Estimated by a model fitted to DFT

cubic Y2O3, complex of substitutional barium on the yttrium sublattice and tin in place of one yttrium atom
functional: ML-estimated HSE06
remark: shallow levels aren't counted
thermodynamic charge transition level (0/-2) from the valence band: 4.25 eV

sinoite (Si2N2O), Be_Si-V_Si complex
functional: surrogate HSE06
binding energy for all-neutral constituents: 2.28 eV